Crystal	Method	Free energy of segregation to grain boundaries [eV]
Si solute in Co at 600 K	ML-DFT (r2SCAN)	-0.3